Wherever a method is named below, the value is a machine-learned estimate of what it would give, not a calculation or measurement. Some random noise has been added.

We consider a complex of a Cd substitutional on In and a vacant P site in zinc-blende indium phosphide (F-43m), for which the estimated DFT-HSE06 binding energy (> 0 is attractive) for neutral defects is 2.4 eV.
Using estimated DFT-HSE06, we find that the binding energy (positive if they attract) (between neutral defects) for a F–Zn defect pair (F_Ge–Zn_Ge) in zinc blende SiGe (ordered alloy structure) is 1.2 eV.
The estimated DFT-HSE06 value of the stepwise interstitial binding energy for a single Al interstitial held at a monovacancy with four Bi substituted in its first shell in Ge (remark: all defects neutral) is 1.0 eV.
Our estimated DFT-HSE06 estimate of the pairing energy for neutral defects (energy released on pairing) for the Ni interstitial adjacent to the vanadium interstitial in cubic diamond (carbon) is about 4.4 eV.
Within estimated DFT-HSE06, the complex binding energy for neutral defects (positive = bound) for B on W's site next to interstitial Hf in 2H-WSe2 (P63/mmc) comes to about 4.4 eV.
The estimated DFT-HSE06 complex binding energy (neutral pair from neutral constituents, energy cost of separating the pair) for interstitial Pd next to interstitial Ti in cubic Sc2O3 (Ia-3) is 1.4 eV.
When a Se–Pd defect pair (Se$_{O}$–Pd$_{i}$) in ceria (CeO$_{2}$) is treated with estimated DFT-HSE06, the pair binding energy (neutral defects, positive = bound) is 0.7 eV.
Estimated DFT-r2SCAN segregation energy for the As-on-Ge substitution at the interface that Ge(110) forms with TiSi₂ (remark: an idealized interface): -0.84 eV.
The value we adopt for the estimated DFT-HSE06 complex binding energy (energy released on pairing) for neutral defects of the Pd–Mn complex ($\mathrm{Pd_{Ge}}$–$\mathrm{Mn_{Ge}}$) in diamond-cubic Ge is 0.6 eV.
Going by estimated DFT-HSE06, the pair binding energy (energy released on pairing) for neutral defects for a vacancy of C next to interstitial Mn in 3C-SiC (F-43m) should be 3.8 eV.
The estimated DFT-HSE06 value of the pairing energy for neutral pair from neutral constituents (positive if bound) for a substitutional palladium dopant neighboring a substitutional gold dopant (Pd(Si)–Au(Si)) in elemental silicon-I is 1.0 eV.
The estimated DFT-HSE06 prediction for the association energy (neutral pair from neutral constituents, > 0 is attractive) of the complex formed by a Ti interstitial and As on the O site in zircon-type hafnium silicate is 5.3 eV.
Within the estimated DFT-r2SCAN approximation, the dopant segregation energy (best interface site relative to the semiconductor interior, negative if the interface is preferred) for Zn on a host lattice site located at the Si(001)/BaGe₆ boundary (remark: an idealized interface) takes the value -1.8 eV.
Checked the estimated DFT-r2SCAN interfacial segregation energy for interstitial W at the interface between Sr₅Ge₃ and SiGe(001) (remark: an idealized interface) and got -1.0 eV.
This section concerns a defect pair of a Pd interstitial and a Zn interstitial in Ge, whose complex binding energy (neutral defects, positive means attraction) in estimated DFT-HSE06 is about 1.3 eV.
Estimated DFT-HSE06 predicts the Eb (energy cost of separating the pair) for neutral defects for the complex formed by interstitial Mo and substitutional Bi on the O site (Mo_{i}–Bi_{O}) in beta-gallium sesquioxide to be 1.6 eV.
As for the Cr(Ge)–Cu(i) pair in zinc-blende Si0.5Ge0.5 (No. 216, chemically ordered alloy), the binding energy (positive if they attract) (between neutral defects) with estimated DFT-HSE06 comes out at 2.17 eV.
Within estimated r²SCAN+rVV10, the work of separation after relaxation for the TiAl(101)/CaZrO₃(001) interface after the addition of an amount of Mn equivalent to 0.86 ML (remark: this method failed a lab check: a work of adhesion's change between two substrates) comes to 2.36 J/m².
